According to ML-r2SCAN meta-GGA, the NiIrSb6(20-1) surface (C2/m) has an E_vac − E_F of 4.64 eV. At the ML-r²SCAN+rVV10 level, a film of cubic PdCu3(111) on orthorhombic Sc2Te3(001) (remark: this method failed a lab check) shows an ideal work of separation (W_sep) of 1.36 J/m². According to an ML model of a dielectric-dependent hybrid+SOC, a PbTiO3/BiInO3 heterostructure, pseudomorphic on KNbO3(001) (remark: this method failed a lab check) has a conduction band discontinuity ΔE_c (positive if higher in BiInO3) of 0.96 eV. According to ML-r²SCAN+rVV10, a film of face-centered cubic Pb(100) on orthorhombic LaRh(010) (remark: this method failed a lab check) has an ideal work of separation (W_sep) of 1.58 J/m². According to ML-r2SCAN meta-GGA, magnesium silicon nitride (MgSiN2) (P41212) (at T = 300 K) has a κ_L (isotopically pure) of 38 W/(m·K). According to an ML model of a learned potential, amorphous Al72Mo23Si5 oxide has a mass density ρ_m of 3.51 g cm⁻³. At the ML-r2SCAN meta-GGA level, the RbLi2PaS4(11-2) surface (C2/m) shows a valence band maximum below the vacuum level of 5.34 eV. According to ML-r²SCAN+rVV10 with HSE06 band edges, Nb(110) on an ilmenite-type MgTiO3(0001) substrate has a barrier height Φ_Bn of 0.50 eV. At the ML-r2SCAN meta-GGA level, V4Fe2Si5 (Ibam) (remark: without LO-TO splitting) shows a highest phonon wavenumber at q = 0 (without LO–TO splitting) of 505 1/cm. According to ML-r2SCAN meta-GGA, RhScSe3 (P21/c) has an average electron effective mass of 1.08 m_0. According to ML-r²SCAN+rVV10, C24H38Cu4Mo6N4O4 (P-1) has a hole effective mass m_h* of 13.1 m_0. At the ML-r2SCAN meta-GGA level, LaScGaAl (F-43m) shows a predicted band gap of 0.00 eV.